Rough figures, taken from calculations and perturbed at random.

This section concerns diffusion of carbon-site oxygen via carbon vacancies in C1 Si1 (F-43m, #216, 3C, q=+2), whose migration barrier (in all three dimensions) in approximate HSE06 is 5.1 eV.
For a system consisting of diffusion of tantalum-site ruthenium via tantalum vacancies in C1 Ta1 (Fm-3m, #225, rock-salt) (remark: The lowest form has the vacancy as far from the guest as the definition allows, so they may repel, and be kept together only by the definition), the approximate r²SCAN migration barrier (in all three dimensions) is 5.3 eV.
For interstitial bromine diffusion in Se1 Zn1 (F-43m, #216, zinc-blende, q=+1), the approximate r²SCAN migration barrier (in all three dimensions) is 0.5 eV.
The approximate HSE06 functional places the migration barrier (within the (1 0 0) plane) for In migration by the interstitial mechanism in ZrO2 (P21/c, monoclinic, charge +1) at about 2.2 eV.
The short answer is that the approximate HSE06 migration barrier (within the (0 0 1) plane) for diffusion of gallium-site scandium via gallium vacancies in Ga1 N1 (P63mc, #186, wurtzite, q=-3) is about 1.84 eV.
This section concerns interstitial lithium diffusion in Cd1 Te1 (F-43m, #216, zinc-blende, q=+1), whose migration barrier (in all three dimensions) in approximate HSE06 is about 0.5 eV.
Approximate HSE06 | Cl migration by the vacancy mechanism in Al2O3 (C2/m, θ-phase, on O's site, paired with a vacancy of O, charge +1) (remark: At the highest saddle the closed shell isn't the lowest electronic state) | migration barrier (along [0 1 0]) | 5.07 eV
For the migration barrier (in all three dimensions) for diffusion of cadmium-site zinc via cadmium vacancies in Cd1 Te1 (F-43m, #216, zinc-blende, q=-2), the approximate HSE06 value is about 1.61 eV.
For diffusion of zinc-site copper via zinc vacancies in Te1 Zn1 (F-43m, #216, zinc-blende, q=-2, unpaired electrons: 1) (remark: At the lowest form or the saddle a carrier is only weakly bound, and spreads over much of the supercell), the migration barrier (in all three dimensions) at the approximate HSE06 level of theory is about 0.8 eV.
